- Sc2NiMnO6 (space group C2/m), (102) surface, from the bulk band edges: ML-r2SCAN+U ionization energy 6.40 eV
- SrMnGeO5 (space group P-3), (11-20) surface plane, from the bulk band edges: ML-HSE06 ionization energy 8.12 eV
- Na2Ni(NO3)4 (space group P-1), (111) surface plane, from the bulk band edges: ML-r2SCAN+U ionization energy 7.15 eV
- BaSb2 (space group P21/c), (10-1) surface plane, from the bulk band edges: ML-r2SCAN+rVV10 ionization energy 3.49 eV
- Y3ONSe2 (space group C2/m), (20-1) surface plane, from the bulk band edges: ML-r2SCAN ionization energy 5.34 eV
- Cs2CdGeSe4 (space group I-42m), (101) surface plane, from the bulk band edges: ML-r2SCAN ionization energy 4.63 eV
- Ca10(PO4)6S (space group P-3), (0001) surface plane, from the bulk band edges: ML-r2SCAN ionization energy 5.03 eV
- B4AsP3 (space group I-42m), (001) surface plane, from the bulk band edges: ML-HSE06 ionization energy 5.58 eV
- PtZrO4 (space group I41/a), (112) surface plane, from the bulk band edges: ML-HSE06 ionization energy 7.47 eV
- Rb2Ag(OCN)3 (space group P21/c), (001) surface, from the bulk band edges: ML-r2SCAN ionization energy 5.17 eV
- Al3GaSb4 (space group P21/m), (001) surface, from the bulk band edges: ML-HSE06 ionization energy 4.90 eV
- CaNb2O6 (space group P21/c), (012) surface plane, from the bulk band edges: ML-r2SCAN ionization energy 7.19 eV